Neural-network predictions for materials that may not exist (not simulated directly)

With ML-HSE06, on the structure from r²SCAN, we obtain for LuO₆Ra₂Sb (Fm-3m, #225) an electronic permittivity of 3.93. Calculations on Cs₃Se₃Si (C2/m, #12) with ML-r2SCAN meta-GGA yield an electronic permittivity of 3.90. With ML-HSE06 hybrid DFT, we obtain for CaYFeO4 (I4mm) an electronic permittivity of 4.42. With ML-HSE06 hybrid DFT, we obtain for FeGaGdLuO₆ (I4₁/a, #88) an electronic permittivity of 4.33. With ML-HSE06 hybrid DFT, we obtain for ordered Cs₂Ca₃Ta₀.₅Nb₁.₅O₉ (R32, #155) an electronic permittivity of 3.21. With ML-HSE06 hybrid DFT, we obtain for Cr₂Cs₃I₉ (P6₃/mmc, #194) an electronic permittivity of 4.21. With ML-HSE06 hybrid DFT, we obtain for Al₂N₄SnZn (Pc, #7) an electronic permittivity of 4.92. With ML-HSE06 hybrid DFT, we obtain for HfO₄Sn (Pban, #50) an electronic permittivity of 4.00. With ML-HSE06 hybrid DFT, we obtain for F₄GaK (I4/mcm, #140) an electronic permittivity of 1.97. Calculations on Ge₂P₂Se₆ (Pc, #7) with ML-r²SCAN and r²SCAN+rVV10 yield an electronic permittivity of 8.3. With ML-r²SCANh, we obtain for ordered MgGeAs₀.₅P₁.₅ (C2, #5) an electronic permittivity of 8.3. Calculations on B₄F₁₆NaY (P1, #1) with ML-HSE06 hybrid DFT yield an electronic permittivity of 1.86. Calculations on MgSe₂ (Pa-3, #205) with ML-r2SCAN meta-GGA yield an electronic permittivity by r2SCAN of 6.40. With ML-r²SCAN and r²SCAN+rVV10, we obtain for Ag₁₄Se₉Sn₂ (P-1, #2) an electronic permittivity of 12.5. With ML-r2SCAN meta-GGA, we obtain for Be3ZnO4 (I4/mmm) an electronic permittivity of 3.48. With ML-r2SCAN meta-GGA, we obtain for K2CuSb (Cmcm) an electronic permittivity by r2SCAN of 6.29.